Neural-network predictions for possibly hypothetical materials (not simulated directly)

an ML model of the study of adsorption in HSE06 (starting from r2SCAN's structures) gives Ba3C6NF2(0001) (R3m, #160) an OH adsorption energy (HSE06) of -0.62 eV.